Estimates for ideal, clean interfaces

{"compound": "WP2(010) grown on PtSi(100)", "method": "ML-predicted r²SCAN+rVV10", "work of separation W_sep [J/m^2]": 2.24}
{"compound": "SnS2(0001) grown on Pr2O2Se(0001)", "method": "ML-predicted r²SCAN+rVV10", "work of separation W_sep [J/m^2]": 0.47}
{"compound": "β-Co(111) grown on NaI(100)", "method": "ML-predicted r²SCAN+rVV10", "remark": "this method failed a lab check: work of separation", "work of separation W_sep [J/m^2]": 0.63}
{"compound": "Pnma Ir2Si(100) on P4/nmm ThOS(001)", "method": "ML-predicted r²SCAN+rVV10", "remark": "this method failed a lab check: work of separation", "work of separation W_sep [J/m^2]": 1.93}
{"compound": "Cu(100) grown on IrGe4(0001)", "method": "ML-predicted r²SCAN+rVV10", "work of separation W_sep [J/m^2]": 2.59}
{"compound": "Be(0001) grown on SiC2N4(111)", "method": "ML-predicted r²SCAN+rVV10", "remark": "this method failed a lab check: work of separation", "work of separation W_sep [J/m^2]": 1.16}
{"compound": "I41/amd Sn(100) on P-6m2 ZrTe(10-10)", "method": "ML-predicted r²SCAN+rVV10", "work of separation W_sep [J/m^2]": 0.52}
{"compound": "IrGe(001) grown on tetragonal PbTiO3(100)", "method": "ML-predicted r²SCAN+rVV10", "remark": "this method failed a lab check: work of separation", "work of separation W_sep [J/m^2]": 1.09}
{"compound": "I4/mcm Mo5Ge3(110) on I-42d CuAlTe2(110)", "method": "ML-predicted r²SCAN+rVV10", "remark": "this method failed a lab check: work of separation", "work of separation W_sep [J/m^2]": 1.7}
{"compound": "Pm-3m SrMg(111) on Pnma Sr3GeO(010)", "method": "ML-predicted r²SCAN+rVV10", "remark": "this method failed a lab check: work of separation", "work of separation W_sep [J/m^2]": 1.07}
{"compound": "Co2B(101) grown on Hf3Si2(111)", "method": "ML-predicted r²SCAN+rVV10", "work of separation W_sep [J/m^2]": 4.44}
{"compound": "MnPt(101) grown on PbBr2(001)", "method": "ML-predicted r²SCAN+rVV10", "remark": "this method failed a lab check: work of separation", "work of separation W_sep [J/m^2]": 0.75}
{"compound": "TiAl3(001) grown on Pd(111)", "method": "ML-predicted r²SCAN+rVV10", "work of separation W_sep [J/m^2]": 4.93}
{"compound": "Cs2S3(010) grown on SrCaSi(001)", "method": "ML-predicted r²SCAN+rVV10", "work of separation W_sep [J/m^2]": 0.79}
{"compound": "MoP(10-10) grown on OsSi(110)", "method": "ML-predicted r²SCAN+rVV10", "remark": "this method failed a lab check: work of separation", "work of separation W_sep [J/m^2]": 2.86}
{"compound": "Fm-3m Ca(100) on Fdd2 Y3Ge5(001)", "method": "ML-predicted r²SCAN+rVV10", "work of separation W_sep [J/m^2]": 1.93}
{"compound": "ScNi2(110) grown on YZn(110)", "method": "ML-predicted r²SCAN+rVV10", "work of separation W_sep [J/m^2]": 3.3}
{"compound": "Ag3Sn(100) grown on TaB2(0001)", "method": "ML-predicted r²SCAN+rVV10", "work of separation W_sep [J/m^2]": 3.37}
{"compound": "W2C(101) grown on K3Sb(0001)", "method": "ML-predicted r²SCAN+rVV10", "remark": "this method failed a lab check: work of separation", "work of separation W_sep [J/m^2]": 1.21}
{"compound": "Ir(111) grown on PtSn2(111)", "method": "ML-predicted r²SCAN+rVV10", "work of separation W_sep [J/m^2]": 2.66}
{"compound": "TiAlN2(001) [rock salt (100)] grown on GaP(110)", "method": "ML-predicted r²SCAN+rVV10", "remark": "this method failed a lab check: work of separation", "work of separation W_sep [J/m^2]": 1.27}
{"compound": "LaMg3(110) grown on ZrSi2(021)", "method": "ML-predicted r²SCAN+rVV10", "work of separation W_sep [J/m^2]": 2.44}
{"compound": "Cu2SnTe3(010) grown on Gd3Ga5O12(110)", "method": "ML-predicted r²SCAN+rVV10", "remark": "this method failed a lab check: work of separation", "work of separation W_sep [J/m^2]": 0.66}
{"compound": "C2/m TaAs2(10-1) on Pmmn Cu3Al(021)", "method": "ML-predicted r²SCAN+rVV10", "work of separation W_sep [J/m^2]": 1.84}
{"compound": "Zn(0001) grown on TiAl3(001)", "method": "ML-predicted r²SCAN+rVV10", "work of separation W_sep [J/m^2]": 2.55}
{"compound": "VH2(111) grown on cubic ZnS(110)", "method": "ML-predicted r²SCAN+rVV10", "remark": "this method failed a lab check: work of separation", "work of separation W_sep [J/m^2]": 0.69}
{"compound": "Pd4Se(001) grown on Pd(110)", "method": "ML-predicted r²SCAN+rVV10", "work of separation W_sep [J/m^2]": 3.43}
{"compound": "Mg(0001) on B-ended TiB2(0001) (aluminium diboride structure)", "method": "ML-predicted r²SCAN+rVV10", "remark": "this method has passed no lab check, and failed one on pairs that react", "work of separation W_sep [J/m^2]": 3.72}
{"compound": "NbAs(001) grown on hexagonal CdS(10-10)", "method": "ML-predicted r²SCAN+rVV10", "remark": "this method failed a lab check: work of separation", "work of separation W_sep [J/m^2]": 2.17}
{"compound": "CoPt(001) grown on KLaO2(10-14)", "method": "ML-predicted r²SCAN+rVV10", "remark": "this method failed a lab check: work of separation", "work of separation W_sep [J/m^2]": 0.93}
{"compound": "Sb2TeSe2(0001) grown on LuVO4(100)", "method": "ML-predicted r²SCAN+rVV10", "work of separation W_sep [J/m^2]": 0.32}
{"compound": "TaN(10-11) [P-62m] grown on Cu3VS4(110)", "method": "ML-predicted r²SCAN+rVV10", "remark": "this method failed a lab check: work of separation", "work of separation W_sep [J/m^2]": 1.49}